Estimates, from a fitted model

ML-estimated work function [eV]
TaCe$_{2}$, 2.94
YB3.94C0.06, 3.74
V$_{0.98}$Ag$_{0.02}$, 4.23
Ca6Eu2Mg2Si5, 2.60
Dy$_{3}$Lu$_{2}$In$_{6}$, 3.73
Ge$_{2}$S$_{6}$Sn, 5.38
CoGe$_{2}$, 4.76
YAl2.71Si0.29, 4.00
Ag$_{2}$MgGeSe$_{4}$, 5.32
Dy$_{0.94}$Gd$_{0.06}$, 3.24
MnAsSe$_{3}$, 5.12
Ni$_{0.85}$V$_{2}$Se$_{3.8}$O$_{0.2}$, 4.89
Nb$_{2}$GeSe$_{4}$, 4.59
HfS$_{1.68}$Se$_{0.32}$, 5.38
Ba$_{3}$Tb$_{2}$Ni$_{4}$B$_{22}$, 3.01
CsSi2As2, 3.08